Output of a DFT surrogate for known or invented materials.

With an ML model of the study of a defect (r²SCAN, against HSE06's band edges, with one trapped carrier's self-interaction removed), we obtain for interstitial H in Bi6MoO12 (R-3) (remark: further charges may be stable) a defect formation energy (DFE) with E_F at the center of the band gap, under defect-favoring growth conditions of -0.03 eV.